Values estimated by a neural network for materials that may not exist (not simulated directly).

With ML-r2SCAN + spin-orbit coupling, we obtain for Cs7SrAl7Si7O30 (Pmc21) a VB spin-splitting coefficient α of 0.0392 eV Å.